{"formula": "amorphous Al63Ta21Mn16 oxide", "xc": "ML-r²SCAN+rVV10", "remark": "a learned potential made the glass", "Young's modulus of elasticity [GPa]": 124}